| Crystal | Symmetry | Theory | Imaginary dielectric function ε2 (interband only) at 1.25 eV |
|---|---|---|---|
| Sn5AsSe4 | I4/m | ML-r²SCAN+rVV10 | 13 |